Estimates, from a fitted model

For each compound: ML-estimated Debye temperature [K]; ML-estimated volume per atom V₀ [Å³]
MnPt2Si is 246 14.4
LaSb2Ni is 258 24
LaCoB3 is 528 11.9
SnLa2P5 is 303 23
C2/m Ge2Hg5.32Li0.68O7 is 201 16.5
LaAl2Ir3 is 350 17.1
TaSe1.24Te0.76 is 166 24
B0.95Ni0.05 is 1177 7.3
SrSi3Sn is 324 23
SrY2Bi2 is 197 32
P63/mcm Li0.88Nb3O0.6Se3.4 is 266 18.3
RbGe2P5 is 277 24
P4/mbm Mn2.66Rh5Si0.4B1.6 is 364 12.4
Nb0.3Zr0.7 is 182 22
I4/mmm Sr2V3(NbO)2 is 319 16.8
Pnma WGe is 382 15.3
KAs2 is 185 31
Ibam Ce2Al3Si5 is 363 20
EuIn2Co is 212 22
Au7As3 is 151 18.3
Na2.97Ag0.03SbS4 is 222 23
MnH12Pb8C6Cl9O8 is 187 16.5
TaMnNb is 328 16.0
LiAl2Sb is 309 21
TlNi2Se1.4Te0.6 is 172 21
LuZn2 is 270 19.1
Co2Mo is 481 12.2
TlSe2 is 137 28
Nb0.14Mo0.86 is 438 15.8
Cs3CrS6 is 151 32
B3NdPt is 418 12.4
TaIr2Si2 is 265 14.5